Estimates for ideal, clean interfaces

According to ML-estimated r2SCAN+rVV10, a film of fcc Cu (110) on rhombohedral perovskite CsGeI$_{3}$ (11-20) (remark: this method failed a lab check: work of separation) has a work of separation of 1.06 J/m².
According to ML-estimated r2SCAN+rVV10, a film of cubic CoAl (111) on cubic NiAl (111) has a work of separation of 6.07 J/m².
At the ML-estimated r2SCAN+rVV10 level, RuAl (110) on a LaPO$_{4}$ (001) substrate (remark: this method failed a lab check: a work of adhesion's change between two substrates) shows a work of separation of 0.92 J/m².
According to ML-estimated r2SCAN+rVV10, a film of cubic Nb$_{3}$Sn (100) on cubic HfN (100) has a work of separation of 2.88 J/m².
At the ML-estimated r2SCAN+rVV10 level, Fm-3m PrH2(111) on Pm-3n V3Sn(100) shows a work of separation of 2.13 J/m².
At the ML-estimated r2SCAN+rVV10 level, P-31m Ta2N(0001) on C2/c CaAl4O7(100) (remark: this method failed a lab check: work of separation) shows a work of separation of 2.19 J/m².
According to ML-estimated r2SCAN+rVV10, a film of tetragonal BaTiO$_{3}$ (100) on PbFCl-type LaSF (101) has a work of separation of 1.21 J/m².
At the ML-estimated r2SCAN+rVV10 level, a film of cubic CdSe (110) on cubic TiNiSn (110) shows a work of separation of 1.97 J/m².
According to ML-estimated r2SCAN+rVV10, a film of antifluorite Ir$_{2}$P (100) on tetragonal Zr$_{3}$Te (110) has a work of separation of 6.25 J/m².
At the ML-estimated r2SCAN+rVV10 level, Sc (0001) on a B-terminated W$_{2}$B (001) substrate (remark: this method has passed no lab check, and failed one on pairs that react) shows a work of separation of 4.21 J/m².
At the ML-estimated r2SCAN+rVV10 level, I41md NbAs(101) on P6/mmm YSi2(11-20) shows a work of separation of 2 J/m².
According to ML-estimated r2SCAN+rVV10, a film of tetragonal Ti$_{2}$N (111) on cubic BaNbO$_{3}$ (110) has a work of separation of 2.35 J/m².
At the ML-estimated r2SCAN+rVV10 level, a film of orthorhombic PtGe (011) on orthorhombic ZnAs (001) (remark: this method failed a lab check: work of separation) shows a work of separation of 1.33 J/m².
According to ML-estimated r2SCAN+rVV10, P63/mmc Ti3AlC2(0001) on Pm-3m Fe4N(110) has a work of separation of 4.38 J/m².
At the ML-estimated r2SCAN+rVV10 level, a film of tetragonal CuAl$_{2}$ (110) on body-centered cubic Li (110) shows a work of separation of 1.91 J/m².
At the ML-estimated r2SCAN+rVV10 level, a film of hexagonal Be (0001) on cubic LaRu$_{2}$ (111) shows a work of separation of 2.6 J/m².
According to ML-estimated r2SCAN+rVV10, a film of L12 ScRh$_{3}$ (111) on rutile-type CoF$_{2}$ (110) (remark: this method failed a lab check: work of separation) has a work of separation of 1.26 J/m².
At the ML-estimated r2SCAN+rVV10 level, a film of orthorhombic HfSi$_{2}$ (001) on cubic C (110) (remark: this method failed a lab check: work of separation) shows a work of separation of 4.2 J/m².
At the ML-estimated r2SCAN+rVV10 level, P2/c ZnWO4(010) on Pm-3m CsHgF3(110) shows a work of separation of 0.57 J/m².
At the ML-estimated r2SCAN+rVV10 level, a film of trigonal IrGe$_{4}$ (0001) on cubic Sc$_{3}$InN (111) shows a work of separation of 3.36 J/m².
At the ML-estimated r2SCAN+rVV10 level, a film of L12 Ni$_{3}$Si (110) on hexagonal LaGa$_{2}$ (10-12) shows a work of separation of 3.38 J/m².
According to ML-estimated r2SCAN+rVV10, Sr(001) on RuSi(110) (caesium chloride structure) (remark: this method has passed no lab check, and failed one on pairs that react) has a work of separation of 1.77 J/m².
At the ML-estimated r2SCAN+rVV10 level, a film of orthorhombic PdF$_{4}$ (110) on orthorhombic Pb$_{2}$OClF (001) shows a work of separation of 1.35 J/m².
At the ML-estimated r2SCAN+rVV10 level, a film of orthorhombic VB (010) on rhombohedral BiAlO$_{3}$ (11-20) (remark: this method failed a lab check: work of separation) shows a work of separation of 3.52 J/m².